Estimates, from a fitted model

ML-estimated bandgap [electron-volts]:
F9Rb3Ru2 = 2.1
Zn0.75Cd2.25N2 = 0.75
InS8Sb4 = 1.6
RbSn0.5Ge0.5Br3 = 2.1
trigonal HgAs0.9In0.1O3 (P-31m) = 3.1
BrCu7SiTe5 = 1.3
N2PbZn = 0.74
CsPrCdS3 = 3.1
Br3CrLa3O6 = 2.3
Ba2HgSe5 = 1.8
Ba3LiO6Pt2 = 1.8
K2ScAlTe2S2 = 2.2
TlLaTe2 = 1.3
Ba3Bi2O9Se = 2.6
Cu0.645Ga0.615Si0.076Ge0.304S2 = 2.4
AlCd6Se3Te6Tm = 1.6